All results below come from a machine-learned surrogate that estimates what the named method would give; none is a calculation or measurement. Some random noise has been added.

In the ML-HSE06 description of the C2Ga2V complex in silicon, the full dissociation energy (cost of separating the cluster into a vacancy and individual dopants, all neutral) is 3.6 eV.
Q: What is the ML-r2SCAN work of adhesion (energy per area to part the interface into relaxed surfaces, leaving the impurity where the energy is lower) for the interface between Tl(0001) and B-ended CuAl2-type W2B(001) containing Cl at 8.9 atoms per nm² (remark: not checked against measurements)? A: 0.0 J/m².
Using ML-r2SCAN+rVV10, we find that the relaxed separation energy per unit area for B-ended ReB2(0001) (rhenium diboride structure) covered first with N at 13.8 atoms per nm² and then with Au(111) (remark: this method has passed no lab check, and failed one on pairs that react) is 0.3 J/m².
ML-r2SCAN+rVV10 relaxed separation energy per unit area for RuAl(110) on CaF2(110) (fluorite structure) with an amount of F equivalent to 1/4 ML where the two meet (remark: this method failed a lab check: a work of adhesion's change between two substrates): about 0.8 J/m².
In the ML-r2SCAN description of W2C(101) (ζ-Fe2N structure) coated with Ag(111), with 1.1e15 atoms/cm² of Cl at the boundary (remark: not checked against measurements), the relaxed work of adhesion is about 0.35 J/m2.
Within ML-r2SCAN+rVV10, the relaxed work of separation (cost per unit area of detaching the film, with the impurity on the more favourable face) for the interface between Sb(0001) and La2O3(0001) (A-type sesquioxide structure) containing a sheet density of 7.5e14 C atoms per cm² (remark: this method failed a lab check: a work of adhesion's change between two substrates) comes to 0.4 J/m².
